Surrogate-model predictions

diamond-cubic C, Sb hopping between interstitial positions, charge state +3 by ML-r2SCAN meta-GGA -> migration barrier 5.42 eV
zinc-blende AlAs, Lu hopping between interstitial positions, charge state +3 by surrogate HSE06 hybrid DFT -> migration barrier 1.64 eV
WSe2 [P63/mmc], Cu migration by the interstitial mechanism, bulk 2H, charge +2 by surrogate HSE06 hybrid DFT -> migration barrier 0.7 eV
4H-SiC, As hopping between interstitial positions, charge state +3 by ML-estimated r2SCAN meta-GGA -> migration barrier 2.55 eV
zinc-blende GaSb, W hopping between interstitial positions, charge state 0 by ML-estimated r2SCAN meta-GGA -> migration barrier 1.07 eV
ordered zinc-blende Si0.5Ge0.5, Y hopping between interstitial positions, charge state +3 by ML-r2SCAN meta-GGA -> migration barrier 1.56 eV
Ge [Fd-3m], Bi migration by the interstitial mechanism, diamond-cubic, charge 0 by ML-predicted r2SCAN meta-GGA -> migration barrier 1.21 eV
monoclinic HfO2, Y hopping between interstitial positions, charge state +1 by surrogate r2SCAN meta-GGA -> migration barrier 2.35 eV
tetragonal ZrO2, Ta hopping between interstitial positions, charge state +1 by estimated HSE06 hybrid DFT -> migration barrier 1.98 eV
Si [Fd-3m], W migration by the interstitial mechanism, diamond-cubic, charge +1 by estimated HSE06 hybrid DFT -> migration barrier 1.9 eV
hexagonal La2O3, Br hopping between interstitial positions, charge state -1 by ML-predicted r2SCAN meta-GGA -> migration barrier 0.9 eV
ZrN [Fm-3m], P migration by the vacancy mechanism, rock-salt, on N's site, paired with a vacancy of N by ML-estimated r2SCAN meta-GGA -> migration barrier 3.97 eV
fluorite-type CoSi2, migration of the Pt_Si–V_Si pair by estimated r2SCAN meta-GGA -> migration barrier 2.02 eV
rhombohedral LiTaO3, Ge hopping between interstitial positions, charge state -2 by ML-estimated HSE06 hybrid DFT -> migration barrier 0.96 eV
ZnO [P63mc], Mo migration by the interstitial mechanism, wurtzite, charge +1 by ML-r2SCAN meta-GGA -> migration barrier 0.92 eV
garnet Y3Al5O12, vanadium hopping between interstitial positions, charge state +1 by ML-predicted r2SCAN meta-GGA -> migration barrier 0.84 eV